Calculated results with some random noise added

According to approximate HSE06, interstitial H beside substitutional La on the Al sublattice in corundum (Al2O3) has a +1/-1 transition level relative to the CBM (downward) of 2.6 eV.

According to approximate HSE06, the As_N-Fe_Ga pair in wurtzite GaN has a binding energy for E_F pinned at the valence band's top of 1.24 eV.

According to approximate HSE06, Ge on La's site next to Si on La's site in hexagonal La2O3 in P-3m1 has a charge-conserving binding energy for Ge_La(+1) + Si_La(+1) → Ge_La–Si_La(+2) of -0.01 eV.

According to approximate r2SCAN, interstitial Na atoms carrying total charge +1 in monoclinic ZrO2 has a hopping barrier for long-range diffusion (within the (-1 0 2) plane) of 2.32 eV.

At the approximate HSE06 level, germanium on the silicon site next to a fluorine interstitial in α-quartz SiO2 (remark: Ge_Si–F_i(+1) can rearrange into a lower defect; Ge_Si–F_i can rearrange into a lower defect) shows a thermodynamic +1/0 level above the valence band of 0.82 eV.

According to approximate HSE06, C replacing a N atom next to Mg replacing a B atom in cubic BN has a thermodynamic +1/0 level above the valence band of -0.09 eV.

According to approximate HSE06, the 1NN complex of N substituting for O with substitutional W on the In site in crystalline InGaZnO4, with Ga and Zn ordered in rows has a binding energy with the Fermi level at the conduction band's bottom of 1.1 eV.

According to approximate HSE06, titanium substituting for gallium beside tin replacing a gallium atom in β-Ga2O3 in C2/m has a reaction energy gain for Sn_Ga(+1) + Ti_Ga(0) → Sn_Ga–Ti_Ga(+1) of -0.37 eV.

According to approximate HSE06, a nearest-neighbor pair of Se substituting for Si and a Ga_Si substitution in silicon has a binding energy (positive if they attract) (Fermi level at the valence band's top) of 1.24 eV.

At the approximate HSE06 level, a vacancy on the C site in 4H-SiC shows a E_C − ε(0/-1) of 0.61 eV.

According to approximate HSE06, a vacant Te site with the Te vacancy as its nearest neighbour in zinc-blende CdTe in F-43m has a E_C − ε(+4/+2) of 1.14 eV.

At the approximate r2SCAN level, C_int in the -2 charge state in Y3Al5O12 in Ia-3d (garnet) shows a kinetic barrier to long-range diffusion (in all three dimensions) of 1.52 eV.

According to approximate HSE06, N on S's site next to a vacancy of S in molybdenite (MoS2) in P63/mmc has a 0/-1 level, VBM-referenced of 1.14 eV.

At the approximate HSE06 level, the Ge_Al-S_N complex in wurtzite AlN in P63mc shows a charge-conserving binding energy for Ge_Al(-1) + S_N(0) + e⁻ → Ge_Al–S_N(-2) of 1.38 eV.

According to approximate HSE06, a single P vacancy immediately neighbouring S at a site normally held by P in cubic GaP (remark: the host may rearrange around S_P–v_P(0); S_P–v_P can rearrange into a lower defect) has a (+2/0) level measured from the valence band maximum of 1.36 eV.

According to approximate HSE06, C on O's site next to Zr on In's site in bixbyite In2O3 in Ia-3 (remark: C_O–Zr_In(+2) has rearranged away from the named sites) has a thermodynamic +2/0 level above the valence band of 2.43 eV.

At the approximate HSE06 level, one Sb atom in place of a host Ge atom with an empty Ge lattice site as its nearest neighbour in germanium shows a transition level above valence band (0/-1) of 0.53 eV.

At the approximate HSE06 level, the Te_Sb-V_Sb complex in zinc-blende GaSb in F-43m (remark: the host may rearrange around Te_Sb–v_Sb(+2); Te_Sb–v_Sb can rearrange into a lower defect; v_Sb can rearrange into a lower defect) shows a binding energy (positive if they attract) (Te_Sb(+1) + v_Sb(+1) → Te_Sb–v_Sb(+2)) of -0.07 eV.

At the approximate HSE06 level, a nearest-neighbor pair of Y replacing a Hf atom and Ta on the Hf site in ferroelectric orthorhombic HfO2 (remark: some electrons of Ta_Hf–Y_Hf(-5) may be the host's own; Ta_Hf–Y_Hf(-5) may not be converged; some electrons of Ta_Hf(-4) may be the host's own) shows a pair binding energy at total charge -5 of 0.1 eV.

At the approximate HSE06 level, the In_Zn-V_Zn complex in zinc-blende ZnSe (remark: the host may rearrange around In_Zn–v_Zn(+1)) shows a fixed-charge binding energy for In_Zn(+1) + v_Zn(0) → In_Zn–v_Zn(+1) of 0.08 eV.

At the approximate r2SCAN level, vacancy-mediated W diffusion in TaC in Fm-3m (rock-salt, on Ta's site, paired with a vacancy of Ta) shows a diffusion barrier (in all three dimensions) of 5.15 eV.

According to approximate HSE06, the C-on-Si substitution in the first coordination shell of P at a site normally held by Si in β-Si3N4 has a binding energy (positive if they attract) (between neutral defects) of 1.96 eV.

At the approximate HSE06 level, Sr on Hf's site next to Y on Hf's site in Hf0.5Zr0.5O2 in hafnia's polar orthorhombic form, with Hf and Zr in alternate (001) planes shows a ε(-1/-3) referenced to the valence band edge of 1.41 eV.

According to approximate r2SCAN, the 0 state of interstitial Sn in ZnS (zinc-blende) (remark: The lowest form's or the saddle's largest moves, in the smaller cell and then in HSE06, add up to over 0.8 Å, so HSE06's value is less sure) has a diffusion barrier (in all three dimensions) of 0.28 eV.

According to approximate r2SCAN, vacancy-mediated Cl_O (V_O partner) with charge +3 in LiTaO3 in R3c (rhombohedral) (remark: The guest and the vacancy have formal charges of one sign, so they may repel, and be kept together only by the definition) has a migration enthalpy (within the (0 0 1) plane) of 1.47 eV.

According to approximate HSE06, N on O's site next to Ti on Mg's site in MgO in Fm-3m has a fixed-charge binding energy (q = +2) of 0.37 eV.

At the approximate HSE06 level, Ag occupying one Zn site next to the O vacancy in wurtzite ZnO in P63mc shows a binding energy evaluated at the valence band's top of 0.87 eV.

According to approximate r2SCAN, Ta atom at an interstitial site in charge state +2 in YOF (rhombohedral, unpaired electrons: 1) (remark: In r2SCAN the search met a form with two or more host atoms on other elements' sites, 2.2 eV under the path's top) has a migration energy (within the (0 0 1) plane) of 3.74 eV.

According to approximate HSE06, an Al atom occupying a Si site next to a vacancy on the O site in Si2N2O in Cmc21 has a E_C − ε(+1/-1) of 4.38 eV.

According to approximate r2SCAN, the +2 state of Hf_int in GeO2 in P3121 (α-quartz) (remark: The program warned of excitonic_instability at the lowest form or on the highest hop, so an electronic state may not be the lowest; At the highest saddle the closed shell isn't the lowest electronic state) has a diffusion barrier (along [0 0 1]) of 2.59 eV.

According to approximate r2SCAN, the 0 state of Sb in interstitial configuration in WS2 in P63/mmc (bulk 2H, unpaired electrons: 1) (remark: r2SCAN's barrier changed by -0.34 eV from the smaller supercell to the larger, so it may not be converged in the cell's size) has a hopping barrier for long-range diffusion (within the (0 0 1) plane) of 0.84 eV.

According to approximate r2SCAN, vacancy-mediated Pt_Mo (V_Mo partner) in Mo (bcc) has a migration barrier (in all three dimensions) of 1.08 eV.